Approximate values: calculated results with some random noise added.

Evaluating the energy of the lowest-lying structure found with net charge -3 and pair distance 4.54 Å, referenced to the closest pair for a complex of Hf-site Sr and Hf-site Y in baddeleyite-type HfO2 with approximate r²SCAN gives about -0.09 eV.
For As on Ge's site next to N on O's site in rutile GeO2 (P42/mnm), the energy of the lowest-lying structure found with net charge 0 and pair distance 4.41 Å, referenced to the closest pair expected from approximate r²SCAN is about 0.40 eV.
The entry for a complex of Al-site Hf and Al-site Si in rhombohedral LaAlO3 (R-3c) records the approximate r²SCAN energy of the lowest-lying structure found with net charge +2 and pair distance 5.37 Å, referenced to the closest pair as about 0.2 eV.
Approximate r²SCAN | F on O's site next to Ti on Hf's site in monoclinic HfO2 (P21/c) | energy of the lowest-lying structure found with net charge +1 and pair distance 4.52 Å, referenced to the closest pair | about 0.01 eV
Approximate r²SCAN puts the energy of the lowest-lying structure found with net charge -1 and pair distance 4.7 Å, referenced to the closest pair for a complex of a Ga-on-As antisite defect and Ga-site Sn in gallium arsenide GaAs (remark: Ga_As–Sn_Ga(-1) can rearrange into a lower defect) at 0.7 eV.
Approximate r²SCAN energy of the lowest-lying structure found with net charge +1 and pair distance 3.23 Å, referenced to the closest pair for Ga on Zn's site next to S on O's site in wurtzite ZnO (P63mc): about -0.1 eV.
Property: energy of the lowest-lying structure found with net charge -2 and pair distance 5.45 Å, referenced to the closest pair; system: a complex of Ga-site Si and a missing Ga atom in gallium phosphide GaP (remark: Si_Ga–v_Ga can rearrange into a lower defect); approximate r²SCAN value: 0.52 eV.
Approximate r²SCAN energy of the lowest-lying structure found with net charge 0 and pair distance 3.94 Å, referenced to the closest pair for a complex of O-site N and Ga-site Sn in indium gallium zinc oxide InGaZnO4 (P2/m, ordered alloy phase): about 0.62 eV.
Our approximate r²SCAN estimate of the energy of the lowest-lying structure found with net charge -1 and pair distance 4.16 Å, referenced to the closest pair for a complex of O-site N and Hf-site Ti in o-HfO2 (Pca21) is about 0.04 eV.
For a complex of Si-site As and Si-site P in zinc blende Si0.5Ge0.5 (ordered alloy phase) (remark: As_Si–P_Si can rearrange into a lower defect), the energy of the lowest-lying structure found with net charge +2 and pair distance 5.55 Å, referenced to the closest pair at the approximate r²SCAN level of theory is -0.04 eV.
For a system consisting of O on C's site next to a vacancy of C in 4H-SiC (P63mc), the approximate r²SCAN energy of the lowest-lying structure found with net charge +2 and pair distance 4.35 Å, referenced to the closest pair is about 1.17 eV.
Property: energy of the lowest-lying structure found with net charge -1 and pair distance 3.64 Å, referenced to the closest pair; system: a complex of N-site C and Al-site Ga in aluminum nitride AlN; approximate r²SCAN value: about 0.19 eV.
System: a complex of O-site Cl and O-site N in β-Ga2O3; functional: approximate r²SCAN; energy of the lowest-lying structure found with net charge 0 and pair distance 4.41 Å, referenced to the closest pair: about 0.3 eV.
Property: energy of the lowest-lying structure found with net charge +1 and pair distance 5.45 Å, referenced to the closest pair; system: N on P's site next to O on P's site in zinc-blende GaP (F-43m); approximate r²SCAN value: about -0.05 eV.
For F on O's site next to a vacancy of Ti in anatase TiO2 (I41/amd), approximate r²SCAN gives the energy of the lowest-lying structure found with net charge -3 and pair distance 4.27 Å, referenced to the closest pair as about 0.15 eV.
